ML-hybrid DFT (HSE06) predicts that C13H11P3O in P-1 has an estimated E_g^dir of 4.06 eV. ML-r²SCANh predicts that Y₂Ni₂O₇ in No. 227 has an estimated E_g^dir of 1.70 eV. ML-HSE06+D3 gives Sr₂ZnGaAsO₃ in No. 129 an estimated E_g^dir of 1.48 eV. ML-DFT (r2SCAN) predicts that Hf3PN5 in I4/mcm has an estimated E_g^dir of 0.98 eV. ML-r²SCAN+U predicts that HfV4CdO3F18 in Cmmm has an estimated E_g^dir of 1.70 eV. ML-r²SCAN+rVV10 predicts that Fr₂OsBr₆ in No. 225 has an estimated E_g^dir of 0.33 eV. ML-r²SCAN+rVV10 predicts that Pu(IO₃)₄ in No. 86 has an estimated E_g^dir of 1.38 eV. ML-DFT (r2SCAN) predicts that La2P4O9 in P-1 has an estimated E_g^dir of 3.64 eV.